crystal, symmetry, theory, intensity reflection coefficient at 450 nm [%]
Sr2FeAu3Ga4, "P-4m2, No. 115", ML-DFT-r2SCAN, 58.4
Ti2Pd9Ag, "P4/mmm, No. 123", ML-DFT-r2SCAN, 63.6
Hf2Zr3, C2/c, ML-DFT-r2SCAN, 60.7
Y2N5Sn9, "P-1, No. 2", ML-DFT-r2SCAN, 44.6
Cu2NiAg, "F-43m, No. 216", ML-DFT-r2SCAN, 58.5
CaNi2GaSn, "P4/nmm, No. 129", ML-DFT-r2SCAN, 46.0
SrIn2Mg8, "I4/m, No. 87", ML-DFT-r2SCAN, 79.1
SrSc2As2, R-3m, ML-r2SCAN+rVV10, 30.8
Sr2Zn3AgIn4, "P-4m2, No. 115", ML-DFT-r2SCAN, 52.3
Pd5ZnIn2, "Pbam, No. 55", ML-DFT-r2SCAN, 54.7
La3Cr3B4, Amm2, ML-DFT-r2SCAN, 49.9
Sr4LiCa4AlB, "C2/m, No. 12", ML-DFT-r2SCAN, 49.0
EuAu, "C2/m, No. 12", ML-DFT-r2SCAN, 44.0
Y3Mn2Fe3CoSi3, Ibam, ML-DFT-r2SCAN, 47.9
Ta6PdAl, "Pm-3, No. 200", ML-DFT-r2SCAN, 59.8
Sr3Zn2Ga10Cu6, "P-43n, No. 218", ML-DFT-r2SCAN, 60.5